Estimates for ideal, clean interfaces

Q: What does estimated r²SCAN+rVV10 give for K(100) (Im-3m) with a Zr(0001) (P6_3/mmc) overlayer?
A: The separation work is 0.91 J/m^2.